Crystal; Theory; Remark; Effective work function [eV]
BeW on amorphous Al2O3; ML-r2SCAN; "a learned potential made the glass; this method failed a lab check"; 3.9
a-ZrO2–crystalline Mo3ScN4 interface; ML-r2SCAN; "a learned potential made the glass; this method failed a lab check"; 3.7
a-SiO2–crystalline ScZrN2 interface; ML-r2SCAN; "a learned potential made the glass; this method failed a lab check"; 3.2
a-HfO2–Ir3Sn interface; ML-r2SCAN; "a learned potential made the glass; this method failed a lab check"; 4.6
a-SiO2–Pt3Hf interface; ML-r2SCAN; "a learned potential made the glass; this method failed a lab check"; 4.6
Ta3Ni on amorphous SiO2; ML-r2SCAN; "a learned potential made the glass; this method failed a lab check"; 4.1
a-Al2O3–Mo3V interface; ML-r2SCAN; "a learned potential made the glass; this method failed a lab check"; 4.0
largely disordered BeHf on amorphous Al2O3 with 2 O/nm² between them; ML-r2SCAN; "a learned potential made the glass; this method failed a lab check"; 3.6